ML-HSEsol predicts that KSnSb4 (R3m) has an estimated VBM–CBM gap of 0.0 eV.
ML-DFT-HSE06 predicts that orthorhombic Rb<sub>3</sub>BrF<sub>2</sub> (Immm) has an estimated VBM–CBM gap of 5.9 eV.